Estimates, from a fitted model

# ML-estimated electronic permittivity; ML-estimated α_L [10⁻⁶/K]
CaCu2SnS4 is 6.2 9.7
Hf0.85Zr0.15Se2 is 9.0 13.0
orthorhombic thallium trichloride (Pnma) is 3.64 32.7
Na2IrAg2O4 is 6.3 16.1
O4PbRh2 is 7.9 8.2
Al0.64In0.13Ga0.23N0.9P0.1 is 4.94 4.3
Bi2Te3O12 is 4.72 7.9
CaMg2P2 is 7.1 12.9